Calculated results with some random noise added

{"formula": "bixbyite Sc2O3", "sg": "#206", "case": "Sn_i migration, q=+4", "xc": "approximate DFT-r2SCAN", "migration barrier (in all three dimensions) [eV]": 2.4}
{"formula": "rutile (TiO2)", "case": "Mg-Ga pair (Mg_Ti–Ga_Ti)", "xc": "approximate DFT-HSE06", "remark": "sensitive to the host's soft mode; the host may rearrange around Ga_Ti–Mg_Ti(+2)", "binding energy (positive if they attract) (Fermi level at the host's own trapped hole's level) [eV]": 0.51}
{"formula": "cubic diamond (C)", "case": "H-vacancy pair (H_i–v_C)", "xc": "approximate DFT-HSE06", "transition level above valence band (-1/-2) [eV]": 4.45}
{"formula": "monoclinic ZrHfO4", "sg": "#7", "case": "Y-Y pair (Y_Hf–Y_Hf), ordered alloy structure", "xc": "approximate DFT-HSE06", "transition level above valence band (0/-2) [eV]": 1.16}
{"formula": "rutile GeO2", "sg": "#136", "case": "Mn_i migration, q=+3, unpaired electrons: 4", "xc": "approximate DFT-r2SCAN", "migration barrier (along [0 0 1]) [eV]": 0.45}
{"formula": "orthorhombic HfO2", "sg": "#29", "case": "Sr-C pair (Sr_Hf–C_O)", "xc": "approximate DFT-HSE06", "binding energy (positive if they attract) (C_O(+3) + Sr_Hf(-2) → C_O–Sr_Hf(+1)) [eV]": 1.78}
{"formula": "beta-Ga2O3", "sg": "#12", "case": "Li-Be pair (Li_i–Be_Ga)", "xc": "approximate DFT-HSE06", "transition level below conduction band (+1/0) [eV]": 4.19}
{"formula": "monoclinic ZrO2", "case": "Si-Ca pair (Si_Zr–Ca_Zr)", "xc": "approximate DFT-HSE06", "remark": "the host may rearrange around Ca_Zr–Si_Zr(0); the host may rearrange around Ca_Zr(0)", "binding energy (positive if they attract) (Ca_Zr(0) + Si_Zr(0) → Ca_Zr–Si_Zr(0)) [eV]": 1.12}
{"formula": "4H-SiC", "case": "H-S pair (H_i–S_C)", "xc": "approximate DFT-HSE06", "binding energy (positive if they attract) (S_C(+2) + H_i(-1) → S_C–H_i(+1)) [eV]": 1.56}
{"formula": "rock-salt MgO", "sg": "#225", "case": "F_i migration, q=+1", "xc": "approximate DFT-HSE06", "remark": "At the highest saddle the closed shell isn't the lowest electronic state", "migration barrier (in all three dimensions) [eV]": 3.26}
{"formula": "quartz (SiO2)", "sg": "#154", "case": "Li-C pair (Li_i–C_Si)", "xc": "approximate DFT-HSE06", "remark": "C_Si–Li_i can rearrange into a lower defect", "transition level above valence band (0/-1) [eV]": 5.46}
{"formula": "wurtzite GaN", "sg": "P63mc", "case": "Fe on Ga's site next to Sc on Ga's site", "xc": "approximate DFT-HSE06", "binding energy (positive if they attract) (Fe_Ga(-1) + Sc_Ga(0) → Fe_Ga–Sc_Ga(-1)) [eV]": -0.02}
{"formula": "Al2O3", "sg": "R-3c", "case": "Ga migration by the interstitial mechanism, corundum, charge +3", "xc": "approximate DFT-r2SCAN", "migration barrier (in all three dimensions) [eV]": 2.84}
{"formula": "diamond-cubic Ge", "sg": "#227", "case": "Ta_i migration, q=+1, unpaired electrons: 2", "xc": "approximate DFT-r2SCAN", "migration barrier (in all three dimensions) [eV]": 0.82}
{"formula": "bixbyite Y2O3", "case": "vacancy-Ca pair (v_O–Ca_Y)", "xc": "approximate DFT-HSE06", "binding energy (positive if they attract) (Ca_Y(-1) + v_O(+2) → Ca_Y–v_O(+1)) [eV]": 1.33}
{"formula": "rock-salt ZrN", "sg": "#225", "case": "Ta–vacancy pair moving on the Zr sublattice", "xc": "approximate DFT-r2SCAN", "migration barrier (in all three dimensions) [eV]": 4.48}